Estimates, from a fitted model

Columns: ML-estimated band gap [electronvolts]; ML-estimated volume per atom [Å³ per atom]; ML-estimated low-frequency dielectric constant; ML-estimated highest phonon frequency [cm⁻¹]; ML-estimated bulk modulus K [GPa]
Cu2Fe2Nd6As2S19, 1.14, 21.2, 16, 409, 62
In2Te2.4Se0.6, 1.07, 34.6, 13, 204, 24.2
Sn3Fe2Ca3O12, 2.43, 12.27, 14, 726, 154
Y2Fe0.3Ga0.7SbO7, 3.08, 11.98, 17, 769, 190
PbZn2O4, 2.12, 12.26, 14, 618, 155
Hg0.1Zn0.9Cu2GeO4, 1.63, 12.18, 11, 759, 107
BaTiAs2O8, 3.32, 14.55, 16, 975, 55
MoCs2Br6 (Fm-3m, No. 225), 1.50, 34.0, 6.8, 249, 12.3
FeAg3Se1.5S1.5, 0.64, 20.6, 15, 324, 51
CuGa0.68In0.32Se2, 1.38, 22.6, 11, 250, 62
Cs3Bi1.3Sb0.7Br9, 2.42, 38.5, 13, 205, 13.6
CuK2SiSe4, 2.15, 27.3, 8, 466, 23.0
Sr2Cd0.14Ni0.86WO6, 3.17, 12.37, 18, 859, 152
SnZn2S2O2, 2.75, 18.16, 10, 626, 70
Mn0.49Co0.51PS3, 2.05, 20.0, 10, 605, 33.5
KWP2O9, 3.50, 14.32, 10, 1288, 31.6
HfSiTe4 (Cmc21), 0.81, 29.4, 18, 369, 28.1
YbLa2NaS5, 2.26, 23.8, 18, 343, 59
CdKCsS2, 3.25, 31.1, 9, 277, 23.6
Sr3Se3I0.6Cl0.4O8, 4.14, 17.27, 9, 796, 49.7
GaCdSbTe, 0.96, 30.8, 13, 210, 49.5
Na2Si2Se5, 2.93, 26.5, 7.7, 511, 19.6
SrP2PdO8, 2.10, 12.93, 7.7, 1127, 65
HgSnSrO4 (Ama2, No. 40), 2.93, 14.62, 13, 679, 115
Cr1.95Rb0.05O3 (R-3c, No. 167), 3.21, 9.78, 12, 680, 225
Mg0.01Cd2.99Sb2, 0.32, 28.5, 32, 162, 44.8
Zn0.8Mn0.2Te, 2.26, 28.6, 11, 210, 45.4
Ba0.99Sr0.01NiFe4O8, 1.87, 12.47, 14, 762, 127
CsTi0.3W1.7O6 (Fd-3m, No. 227), 3.32, 15.50, 26, 1035, 81
Gd3Li3Cs4C6O20, 5.82, 14.49, 8, 1449, 50
Ba0.4Ca1.6WO5, 3.93, 13.47, 19, 910, 100
Sn0.26Ge0.74Se, 0.99, 24.2, 31, 216, 35.1